Machine-learning estimates, not calculations

Calculations on B migration by the interstitial mechanism in Y2O3 (space group Ia-3) (bixbyite, charge +3) with surrogate HSE yield a migration barrier of 2.07 eV.

With ML-predicted HSE, we obtain for Ge_i diffusion in monoclinic O2Zr (space group P21/c) (charge state +2) a migration barrier of 2.86 eV.

With surrogate r²SCAN, we obtain for Pd_i diffusion in zinc-blende CdTe (space group F-43m) (charge state 0) a migration barrier of 0.47 eV.

With ML-predicted HSE, we obtain for Co_i diffusion in zinc-blende SeZn (space group F-43m) (charge state +1) a migration barrier of 0.43 eV.

Calculations on N migration by the interstitial mechanism in ZnTe (space group F-43m) (zinc-blende, charge +1) with ML-predicted HSE yield a migration barrier of 0.94 eV.

With ML-predicted HSE, we obtain for Cr_i diffusion in cuprite Cu2O (space group Pn-3m) (charge state +2) a migration barrier of 0.75 eV.

With ML-estimated HSE, we obtain for He migration by the interstitial mechanism in SiC (space group P63mc) (4H, charge +2) a migration barrier of 2.24 eV.

With ML-predicted r²SCAN, we obtain for Ba migration by the vacancy mechanism in MgO (space group Fm-3m) (rock-salt, on Mg's site, paired with a vacancy of Mg, charge -2) a migration barrier of 2.79 eV.

With ML-estimated HSE, we obtain for Cd_i diffusion in zinc-blende BN (space group F-43m) (charge state +1) a migration barrier of 1.14 eV.

Calculations on As migration by the vacancy mechanism in HfO2 (space group P21/c) (monoclinic, on O's site, paired with a vacancy of O, charge -1) with surrogate HSE yield a migration barrier of 3.38 eV.

Calculations on Te migration by the interstitial mechanism in Ga2O3 (space group C2/m) (β-phase, charge +2) with estimated r²SCAN yield a migration barrier of 0.84 eV.

Calculations on Mo_i diffusion in zinc-blende InP (space group F-43m) (charge state +1) with ML-r²SCAN yield a migration barrier of 1 eV.